- K$_{4}$Mn$_{2}$Hg$_{2}$Cl$_{9}$F$_{3}$ in Pc: ML-HSE estimated least direct gap 3.01 eV
- BaSrGeF6 in Aea2: ML-r²SCAN+U estimated least direct gap 5.04 eV
- RbZnAs in P$\bar{6}$m2: ML-r²SCAN+rVV10 estimated least direct gap 0.63 eV
- C$_{6}$H$_{9}$P$_{7}$O$_{3}$ in P$\bar{1}$: ML-r²SCAN+rVV10 estimated least direct gap 4.13 eV
- C$_{14}$H$_{11}$N$_{2}$BiO$_{11}$ in P$\bar{1}$: ML-r²SCAN+rVV10 estimated least direct gap 2.62 eV
- AgHg$_{2}$ScSe$_{4}$ in I$\bar{4}$2m: ML-r²SCAN+rVV10 estimated least direct gap 0.74 eV
- Rb$_{5}$IO$_{6}$ in C2/m: ML-r²SCAN estimated least direct gap 2.19 eV
- K$_{2}$LaNpO$_{6}$ in Pmma: ML-r²SCAN+U estimated least direct gap 1.70 eV
- Mg$_{2}$GaPN$_{4}$ in Pmn2$_{1}$: ML-r²SCANh estimated least direct gap 3.96 eV
- P$_{13}$H$_{11}$ClO$_{4}$ in P$\bar{1}$: ML-r²SCAN+rVV10 estimated least direct gap 2.45 eV
- MgAs$_{2}$O$_{6}$ in P4$_{2}$/mnm: ML-r²SCAN+rVV10 estimated least direct gap 1.76 eV
- SbBi(AlO$_{3}$)$_{2}$ in P$\bar{1}$: ML-HSE estimated least direct gap 3.49 eV
- YNbNi$_{2}$SnGe in P$\bar{1}$: ML-HSE estimated least direct gap 0.62 eV
- Rb2Li2PaSe4 in Pc: ML-r²SCAN+rVV10 estimated least direct gap 0.83 eV
- BaNi$_{3}$V$_{2}$O$_{8}$(OH)$_{2}$ in R$\bar{3}$m: ML-HSE estimated least direct gap 3.97 eV
- Sn$_{3}$TeSe$_{2}$ in Pnma: ML-r²SCAN+rVV10 estimated least direct gap 0.73 eV